These calculated values have been blurred a little, so none is exact.

Q: What is the approximate dielectric-dependent hybrid+SOC hole barrier from the first layer into the second for K0.5Na0.5TaO3/Sr0.5Ca0.5Sn0.25Ge0.75O3 on K0.5Na0.5TaO3(001)? A: about -0.07 eV.
With approximate HSE06+SOC, the hole barrier from the first layer into the second for the magnesium selenide/MgS0.8125Te0.1875 heterojunction, (001) orientation, at the in-plane lattice constant of MgSe is about -0.39 eV.
Property: hole barrier from the first layer into the second; system: the GaAs0.4375Sb0.5625/In0.4375Ga0.5625As0.375Sb0.625 heterojunction, (001) orientation, at the in-plane lattice constant of InAs; approximate HSE06+SOC value: 0.04 eV.
When the yttrium orthoaluminate/Sr0.5Ca0.5Ti0.25Ge0.75O3 heterojunction, (001) orientation, at the in-plane lattice constant of YAlO3 is treated with approximate dielectric-dependent hybrid+SOC, the hole barrier from the first layer into the second is 0.08 eV.
Using approximate HSE06+SOC, we find that the hole barrier from the first layer into the second for the Si0.46875Ge0.53125/Si0.8125Ge0.1875 heterojunction, (001) orientation, at the in-plane lattice constant of Si0.75Ge0.25 is 0.35 eV.
For the Al0.375Ga0.625P0.0625Sb0.9375/cadmium selenide heterojunction, (110) orientation, at the in-plane lattice constant of InAs, the hole barrier from the first layer into the second at the approximate HSE06+SOC level of theory is 1.4 eV.
The table lists the approximate HSE06+SOC hole barrier from the first layer into the second for the indium arsenide/In0.8125Al0.1875As0.9375P0.0625 heterojunction, (110) orientation, at the in-plane lattice constant of InAs as 0.06 eV.
Q: What is the approximate HSE06+SOC hole barrier from the first layer into the second for the In0.0625Al0.9375As/AlAs0.1875P0.8125 heterojunction, (001) orientation, at the in-plane lattice constant of GaAs? A: 0.5 eV.
The approximate HSE06+SOC functional places the hole barrier from the first layer into the second for the In0.25Ga0.75As/Al0.4375Ga0.5625As0.75Sb0.25 heterojunction, (001) orientation, at the in-plane lattice constant of GaAs at -0.02 eV.
Next is the Hg0.5625Cd0.4375S/Hg0.1875Cd0.8125S heterojunction, (001) orientation, at the in-plane lattice constant of InP, where approximate HSE06+SOC puts the hole barrier from the first layer into the second at about 0.0 eV.
Approximate HSE06+SOC predicts the hole barrier from the first layer into the second for the MgS0.875Te0.125/ZnSe0.8125Te0.1875 heterojunction, (110) orientation, at the in-plane lattice constant of ZnSe0.8125Te0.1875 to be about -0.88 eV.
For the hole barrier from the first layer into the second for the InAs0.8125P0.1875/InAs0.4375P0.5625 heterojunction, (001) orientation, at the in-plane lattice constant of GaSb, the approximate HSE06+SOC value is 0.24 eV.
Question: For the cadmium sulfide/ZnS0.375Te0.625 heterojunction, (001) orientation, at the in-plane lattice constant of InP, what is the hole barrier from the first layer into the second in approximate HSE06+SOC? Answer: -1.30 eV.
Here the hole barrier from the first layer into the second for KTaO3/LaScO3 on YLuO3(001) is given by approximate dielectric-dependent hybrid+SOC as -0.04 eV.
Note on the gallium antimonide/In0.0625Al0.9375As0.3125Sb0.6875 heterojunction, (001) orientation, at the in-plane lattice constant of GaSb: hole barrier from the first layer into the second with approximate HSE06+SOC is 0.59 eV.
Estimated hole barrier from the first layer into the second for the Zn0.6875Cd0.3125S0.125Se0.875/Zn0.5625Mg0.4375Se heterojunction, (001) orientation, at the in-plane lattice constant of GaAs (approximate HSE06+SOC): 0.61 eV.
Our approximate HSE06+SOC estimate of the hole barrier from the first layer into the second for Cd0.875Mg0.125S0.875Te0.125/In0.1875Al0.8125P0.5Sb0.5 on InP(110) is about -1.33 eV.
